Estimated by a model fitted to DFT

ML-estimated r2SCAN+rVV10 predicts that a film of Ta2Se(001) on GaSe(0001) (P6_3/mmc) (remark: this method failed a lab check: work of separation) has an ideal work of separation of 0.3 J/m2.
ML-estimated r2SCAN+rVV10 predicts that a film of Na(111) on Sr2Nb5O9(001) has an ideal work of separation of 1.2 J/m2.
ML-estimated r2SCAN+rVV10 predicts that I4/mmm WSi2(110) on Fm-3m HoAs(100) has an ideal work of separation of 1.9 J/m2.
ML-estimated r2SCAN+rVV10 predicts that a film of NbIr(101) on AlF3(10-11) (remark: this method failed a lab check: work of separation) has an ideal work of separation of 1 J/m2.
ML-estimated r2SCAN+rVV10 predicts that a film of SrPd2(100) on Zr5Te4(110) has an ideal work of separation of 1.6 J/m2.
ML-estimated r2SCAN+rVV10 gives Pm-3m Ni3Ge(100) on Fm-3m PaAs(100) an ideal work of separation of 4.1 J/m2.
ML-estimated r2SCAN+rVV10 predicts that a film of PtSi(011) on InVO4(010) (remark: this method failed a lab check: work of separation) has an ideal work of separation of 1.7 J/m2.
ML-estimated r2SCAN+rVV10 gives a film of AcH2(110) on Sr2GeSe4(010) (remark: this method failed a lab check: work of separation) an ideal work of separation of 1.7 J/m2.
ML-estimated r2SCAN+rVV10 gives Pm-3n Nb3Sn(111) on Fm-3m Cs2SnCl6(111) (remark: this method failed a lab check: work of separation) an ideal work of separation of 1.6 J/m2.
ML-estimated r2SCAN+rVV10 gives a film of TiAl3(101) on CdBr2(0001) (remark: this method failed a lab check: work of separation) an ideal work of separation of 0.4 J/m2.
ML-estimated r2SCAN+rVV10 predicts that a film of BaO2(001) on monoclinic BiVO4(010) has an ideal work of separation of 0.7 J/m2.
ML-estimated r2SCAN+rVV10 predicts that a film of ZrSe3(001) on ScVO4(101) has an ideal work of separation of 0.4 J/m2.
ML-estimated r2SCAN+rVV10 gives a film of Hf3Ge(110) on BiGaO3(001) (remark: this method failed a lab check: work of separation) an ideal work of separation of 3.5 J/m2.
ML-estimated r2SCAN+rVV10 gives a film of CaSb2O6(10-12) on BiOF(001) an ideal work of separation of 0.8 J/m2.
ML-estimated r2SCAN+rVV10 gives a film of HoTl(110) on BaCO3(001) (remark: this method failed a lab check: work of separation) an ideal work of separation of 1 J/m2.
ML-estimated r2SCAN+rVV10 predicts that P63/mmc Zr(10-10) on P63/m Nb3Se4(10-10) has an ideal work of separation of 2.2 J/m2.
ML-estimated r2SCAN+rVV10 predicts that a film of NiS(11-20) on NbC(100) has an ideal work of separation of 2 J/m2.
ML-estimated r2SCAN+rVV10 predicts that Im-3m W(111) on Fm-3m LiBr(110) (remark: this method failed a lab check: work of separation) has an ideal work of separation of 0.7 J/m2.
ML-estimated r2SCAN+rVV10 gives P63/m Nb3S4(11-20) on Pm-3m LaSn3(100) an ideal work of separation of 1.2 J/m2.
ML-estimated r2SCAN+rVV10 predicts that the Cu(111)–WB(112) interface (remark: this method has passed no lab check, and failed one on pairs that react) has an ideal work of separation of 3.4 J/m2.
ML-estimated r2SCAN+rVV10 gives P63/mmc Ti(10-11) on P-1 HfZrO4(110) [baddeleyite (110)] (remark: this method failed a lab check: work of separation) an ideal work of separation of 2.7 J/m2.
ML-estimated r2SCAN+rVV10 gives a film of Ti2O(0001) on VRh3(111) an ideal work of separation of 5.6 J/m2.
ML-estimated r2SCAN+rVV10 gives a film of Bi4Se3(0001) on Cu3Sn(021) an ideal work of separation of 0.7 J/m2.
ML-estimated r2SCAN+rVV10 gives a film of bcc W(100) on ScNi2(110) an ideal work of separation of 5.1 J/m2.
ML-estimated r2SCAN+rVV10 gives a film of CaAg(111) on TiN(100) an ideal work of separation of 1.1 J/m2.
ML-estimated r2SCAN+rVV10 predicts that Fm-3m Cu(110) on P-3m1 Ni2In3(10-10) has an ideal work of separation of 3 J/m2.
ML-estimated r2SCAN+rVV10 predicts that a film of MoP2(010) on YCu5(10-10) has an ideal work of separation of 2.9 J/m2.
ML-estimated r2SCAN+rVV10 gives I41/amd WB(112) on P21/c XeF3(11-1) (remark: this method failed a lab check: work of separation) an ideal work of separation of 4.8 J/m2.
ML-estimated r2SCAN+rVV10 gives a film of YZn(111) on BaF2(110) (remark: this method failed a lab check: work of separation) an ideal work of separation of 1.2 J/m2.
ML-estimated r2SCAN+rVV10 gives a film of PtSe2(0001) on HgCdTe2(112) [zincblende (110)] (remark: this method failed a lab check: work of separation) an ideal work of separation of 0.3 J/m2.
ML-estimated r2SCAN+rVV10 gives a film of YGe3(010) on TiAl(001) an ideal work of separation of 5.3 J/m2.
ML-estimated r2SCAN+rVV10 gives a film of ErMg(100) on CrB4(101) an ideal work of separation of 3.8 J/m2.